{"formula": "CaTeF6", "sg": "C2/m", "case": "(201) surface, from the bulk band edges", "xc": "ML-r2SCAN", "IP [eV]": 7.4}
{"formula": "glassy Si-Ca-O-N (cation ratio Si:Ca = 88:12, N/(N+O) = 0.55)", "xc": "ML-r²SCAN with HSE06's shift", "remark": "a learned potential made the glass; this method failed a lab check", "estimated E_Tauc [eV]": 5.0}
{"formula": "Th3LaZr2Ti2C8", "sg": "Cm", "xc": "ML-r2SCAN", "estimated band gap [eV]": 0.0}
{"formula": "V(110)–1L α-In₂Se₃ (octahedral In down) interface", "xc": "ML-r²SCAN+rVV10 with HSE06 band edges", "remark": "this method failed a lab check", "Schottky barrier height for electrons [eV]": 0.4}
{"formula": "ZnThBr₆ bilayer", "xc": "ML-r²SCAN+rVV10", "remark": "this method failed a lab check", "work of separation [J/m²]": 0.27}
{"formula": "CaIrInSn", "sg": "C2/m", "xc": "ML-r2SCAN", "incompressibility [GPa]": 77}
{"formula": "amorphous Co43Fe20B25Hf12", "xc": "ML-r2SCAN", "remark": "a learned potential made the glass", "ΔE_form [eV/atom]": -0.1}
{"formula": "interface between Cd(0001) and Sc₂Si₂O₇(110)", "xc": "ML-r²SCAN+rVV10 with HSE06 band edges", "Schottky barrier height for electrons [eV]": 1.6}
{"formula": "C₈H₁₀Cu₂N₆O₄S", "sg": "C2/c", "xc": "ML-r²SCAN+rVV10", "shear modulus [GPa]": 9}
{"formula": "Ba2AgGaSe5", "sg": "Cmc21", "case": "neutral Ba vacancy, Ba-rich", "xc": "ML-r²SCAN+rVV10", "formation energy [eV]": 6.6}
{"formula": "glassy TiSiNbOx (Ti:Si:Nb = 63:20:17)", "xc": "ML-r²SCAN with HSE06's shift", "remark": "a learned potential made the glass; this method failed a lab check", "estimated E_Tauc [eV]": 4.2}
{"formula": "interface between Cr(110) and ZnTiO₃(0001)", "xc": "ML-r²SCAN+rVV10 with HSE06 band edges", "Schottky barrier height for electrons [eV]": 1.0}
{"formula": "amorphous Ga64Ta36 oxide", "xc": "ML-HSE06", "remark": "a learned potential made the glass", "estimated E_g (with band tails) [eV]": 4.7}
{"formula": "α-Ti₂Se(010) on top of 1:2 ordered perovskite Ba₃MgNb₂O₉(01-11)", "xc": "ML-r²SCAN+rVV10", "remark": "this method failed a lab check", "work of separation [J/m²]": 2.1}
{"formula": "film of monoclinic BiSe₂(100) on tetragonal ZnSiAs₂(101), lattice match 2", "xc": "ML-r²SCAN+rVV10 with HSE06 band edges", "valence band offset (film relative to the substrate) [eV]": -0.3}
{"formula": "La6GaSn2", "sg": "Amm2", "xc": "ML-r2SCAN", "incompressibility [GPa]": 43}